Q: What does ML-HSE give for trigonal Ca8O16Sn2Sr2UZn [P31c, no. 159]?
A: The predicted band gap Eg is 2.3 eV.

Task: estimate the ML-HSE result for cubic Ba4O19Rh6 [I23, no. 197].
Answer: predicted band gap Eg 0.0 eV

Q: What does ML-HSE give for trigonal BiCoNiRbSb2Zr2 [P3m1, no. 156]?
A: The predicted band gap Eg is 0.0 eV.

Q: What does ML-GW (G₀W₀@r2SCAN) give for BaMg8Zn15S24 [P1]?
A: The predicted band gap Eg is 4.2 eV.

Task: estimate the ML-HSE result for triclinic C4H9NO2S [P-1, no. 2].
Answer: predicted band gap Eg 5.4 eV

Task: estimate the ML-HSE result for Mn2Cr3O12 [P21/c].
Answer: predicted band gap Eg 2.5 eV

Q: What does an ML model of an optimally tuned hybrid with spin-orbit coupling give for orthorhombic K8Sb2Te [Cccm, no. 66]?
A: The predicted band gap Eg is 1.6 eV.

Task: estimate the ML-HSE result for tetragonal AlAu2BeTe4 [P-42m, no. 111].
Answer: predicted band gap Eg 0.0 eV

Task: estimate the ML-HSE result for KLi6BiO6 [R-3m].
Answer: predicted band gap Eg 3.4 eV

Q: What does ML-HSE give for monoclinic AgCoO8Te2 [P21/m, no. 11]?
A: The predicted band gap Eg is 1.3 eV.

Q: What does ML-DD-r2SCANH with spin-orbit coupling give for orthorhombic Ag2O3Th [P212121, no. 19]?
A: The predicted band gap Eg is 3.0 eV.

Task: estimate the ML-HSE result for trigonal Ag6CuF15GeHf [P-31c, no. 163].
Answer: predicted band gap Eg 1.2 eV

Q: What does ML-HSE06 with spin-orbit coupling give for rhombohedral bismuth telluride [R-3c, no. 167]?
A: The predicted band gap Eg is 0.4 eV.

Q: What does ML-G0W0 with spin-orbit coupling give for rhombohedral FrLaS2 [R-3m, no. 166]?
A: The predicted band gap Eg is 3.9 eV.

Q: What does ML-HSE give for cubic Gd4Te3 [I-43d, no. 220]?
A: The predicted band gap Eg is 0.0 eV.

Q: What does ML-HSE give for tetragonal Ag2Te4W [I-42m, no. 121]?
A: The predicted band gap Eg is 1.0 eV.

Task: estimate the ML-HSE result for monoclinic Bi3Hf5I5S15Y2 [P21, no. 4].
Answer: predicted band gap Eg 2.4 eV

Task: estimate the ML-HSE result for CsPaH2Br8 [P-1].
Answer: predicted band gap Eg 3.4 eV

Q: What does ML-HSE give for Fr4PbCd3F12 [P42/m]?
A: The predicted band gap Eg is 4.9 eV.

Task: estimate the ML-HSE result for AcSbMo2W4S15 [P3m1].
Answer: predicted band gap Eg 1.3 eV

Q: What does an ML model of an optimally tuned hybrid with spin-orbit coupling give for triclinic Al6Mg6Ru2Se11Te8 [P-1, no. 2]?
A: The predicted band gap Eg is 1.8 eV.

Task: estimate the ML-HSE result for trigonal Dy2S3Sn2Te2 [P-3m1, no. 164] (remark: 4f levels left out).
Answer: predicted band gap Eg 1.2 eV

Task: estimate the ML-GW (G₀W₀@r2SCAN) result for monoclinic O9P2Sb2Tl2 [P21/c, no. 14].
Answer: predicted band gap Eg 5.2 eV

Task: estimate the ML-HSEsol result for orthorhombic magnesium tin nitride.
Answer: predicted band gap Eg 2.4 eV